Approximate values: calculated results with some random noise added.

Based on approximate r²SCAN+rVV10 with HSE06 band edges, the conduction offset (film less substrate) for a rhombohedral Sb2TeSe2(0001)/tetragonal CsAuCl3(112) junction is estimated at 0.2 eV.
Checked the approximate DFT-r2SCAN binding energy (positive if they attract) (S_N(+1) + H_i(+1) → S_N–H_i(+2)) for a sulfur–hydrogen defect pair (S_{N}–H_{i}) in wurtzite GaN and got -0.33 eV.
In approximate DFT-HSE06, the metastable transition level above valence band (0/-1) associated with a silicon–vacancy defect pair (Si_{La}–V_{La}) in hexagonal La2O3 (remark: the host may rearrange around Si_La–v_La(0); Si_La–v_La can rearrange into a lower defect) is about 2.08 eV.
When a zirconium–vacancy defect pair (Zr_{Hf}–V_{O}) in monoclinic HfO2 is treated with approximate DFT-r2SCAN, the lowest energy found relative to the nearest pair (charge +2, 4.98 Å apart) is 0.07 eV.
Using approximate r²SCAN+rVV10 with HSE06 band edges, we find that the conduction offset (film less substrate) for a trigonal PtS2(0001)/cubic GaN(110) junction is about -1.4 eV.
We report the approximate DFT-r2SCAN top of the highest hop in which the guest moves for the tantalum–vacancy pair moving on the molybdenum sublattice in cubic Mo (Im-3m, cubic, bcc) as 1.06 eV.
